# Machine-learning estimates for materials that may not exist

H2Y(CO3)F3 (#61) by ML-DFT-r2SCAN -> mh* 17.5 m_e
C16H12I2 (R-3m) by ML-r2SCAN+rVV10 -> mh* 3.04 m_e